These calculated values have been blurred a little, so none is exact.

For substitutional B at Ge site 5, coordinated by 2 Ti, 2 Ge and 2 Si, on the film side of the a-Ti₀.₅₀(Si,Ge)0.50/Si₀.₅Ge₀.₅ interface (wide sample 9), we find the approximate r2SCAN (VASP, relaxed, force limit: 0.01) shift of the electron barrier to be about 0.0 eV.
Modelling Ga substituting for Ge in plane 3 (site 4, 2 Ge and 2 Si neighbors) at the a-Ti₀.₅₀(Si,Ge)0.50/Si₀.₅Ge₀.₅ interface, sample 1 with approximate HSE06 + spin-orbit coupling, one finds that the shift of the electron barrier is about 0.6 eV.
The table lists the approximate HSE06 (Ansatz, unrelaxed, k points: 2) shift of the electron barrier for B_Si at the a-Ti₀.₅₀Si₀.₅₀/Si contact (sample 14, plane 1, site 3, neighbours: 4 Ti, 2 Si) as about -0.02 eV.
In the approximate HSE06 + spin-orbit coupling description of substitutional P on Si site 1 (3 Ni and 4 Si neighbors) in the film of the amorphous Ni₀.₅₀Si₀.₅₀/Si contact (sample 2), the shift of the electron barrier is about -0.1 eV.
The approximate r2SCAN (VASP, unrelaxed, k points: 4, spin orbit: False) data give the shift of the electron barrier for Sn_Si at the a-Ti₀.₅₀Si₀.₅₀/Si contact (sample 7, plane 1, site 3, neighbours: 4 Ti, 2 Si) as 0.04 eV.
The approximate HSE06 + spin-orbit coupling number for the shift of the electron barrier of Ga for Si in the film (site 1, with 2 Ge and 2 Si as neighbours) at a contact of amorphous Ti0.50(Si,Ge)0.50 on Si0.5Ge0.5, sample 11 is about 0.1 eV.
In this work, the shift of the electron barrier for substitutional Ga on Ge site 5 of plane 5, with 3 Ge and 1 Si nearest neighbors, in wide sample 3 of an amorphous Ti₀.₅₀(Si,Ge)0.50 contact to Si₀.₅Ge₀.₅ at the approximate r2SCAN (VASP, relaxed, force limit: 0.01) level is about 0.37 eV.
Result for As for Ge in plane 3 (site 3, with 1 Ge and 3 Si as neighbours) at a contact of amorphous Ti0.50(Si,Ge)0.50 on Si0.5Ge0.5, sample 11, approximate r2SCAN (VASP, relaxed) level, shift of the electron barrier: -0.99 eV.
The predicted shift of the electron barrier for Sn_Si at the a-Co₀.₅₀Si₀.₅₀/Si contact (plane 2, site 1, 4 Si neighbours, sample 4), using approximate HSE06 + spin-orbit coupling, is 0.04 eV.
Method: approximate r2SCAN (VASP, relaxed); property: shift of the electron barrier; structure: C_Si at the a-Ti₀.₃₃Si₀.₆₇/Si contact (sample 3, plane 1, site 2, neighbours: 1 Ti, 4 Si); value: about 0.07 eV.
For the shift of the electron barrier of Si-site Ga at the junction of amorphous Ni₀.₅₀(Si,Ge)0.50 with Si₀.₅Ge₀.₅ (sample no. 1, layer 3, site no. 1, local environment: 2 Ge, 2 Si), approximate r2SCAN (Ansatz, on VASP's structure) yields about 0.53 eV.
For reference, the approximate r2SCAN (Ansatz, on VASP's structure) shift of the electron barrier for substitutional B on Si site 3 (2 Ti and 4 Si neighbors) in the film of the amorphous Ti₀.₃₃Si₀.₆₇/Si contact (sample 3) is about 0.1 eV.
Entry for Ga substituting for Ge in plane 4 (site 3, 1 Ge and 3 Si neighbors) at the a-Ti₀.₅₀(Si,Ge)0.50/Si₀.₅Ge₀.₅ interface, sample 4: approximate HSE06 + spin-orbit coupling shift of the electron barrier = about 0.5 eV.
For the shift of the electron barrier of Ga for Si in the film (site 10, with 6 Ti and 2 Si as neighbours) at a contact of amorphous Ti0.50Si0.50 on Si, sample 15, approximate r2SCAN (Ansatz, on VASP's structure) yields about 0.1 eV.
The approximate HSE06 + spin-orbit coupling value of the shift of the electron barrier for Ga_Si at the a-Ti₀.₃₃Si₀.₆₇/Si contact (plane 2, site 1, 4 Si neighbours, sample 2) is about 0.04 eV.
This section concerns P for Si in plane 5 (site 8, with 4 Si as neighbours) at a contact of amorphous Ti0.50Si0.50 on Si, wide sample 1, whose shift of the electron barrier in approximate HSE06 + spin-orbit coupling (Ansatz) is -0.45 eV.
The shift of the electron barrier for B for Si in plane 3 (site 2, with 4 Si as neighbours) at a contact of amorphous Ti0.50Si0.50 on Si, sample 10, according to approximate r2SCAN (Ansatz, unrelaxed), is 0.54 eV.
